The numbers that follow are not calculations or measurements: all are machine-learned estimates of what the specified method would give. Some random noise has been added.

Evaluating the segregation energy (minimum dopant energy over interface sites minus its energy within the semiconductor) for the Ni_i defect at the buried interface of TiPt8-covered Ge(001) (remark: an idealized interface) with ML-r2SCAN gives -1.9 eV.
The ML-HSE06 value of the defect-defect binding energy for substitutional Hf on the Ge site and the Mn-on-Ge substitution in adjacent positions in the germanium lattice (remark: all defects neutral) is 1.34 eV.
System: an overlayer of Sn(100) on CaF2(111) (fluorite structure) with an amount of H equivalent to 0.67 ML at the buried interface (remark: this method failed a lab check: a work of adhesion's change between two substrates); functional: ML-r2SCAN+rVV10; relaxed work of separation (cost per unit area of detaching the film, with the impurity on the more favourable face): 0.4 J/m².
As for the Cu(111)-on-LaGaO3(100) (orthorhombic perovskite structure) interface carrying 4.7e14 atoms/cm² of Mg (remark: not checked against measurements), the impurity-modified work of separation with ML-r2SCAN comes out at about 1.3 J/m².
